Surrogate-model predictions

According to ML-predicted r2SCAN+rVV10, the Fe (100)/SnS₂ (0001) interface (remark: this method failed a lab check: work of separation) has a work of interfacial separation of 2.48 J/m2.
At the ML-predicted r2SCAN+rVV10 level, the CoAl (110)/Bi₁₂GeO₂₀ (110) interface (remark: this method failed a lab check: work of separation) shows a work of interfacial separation of 1.79 J/m2.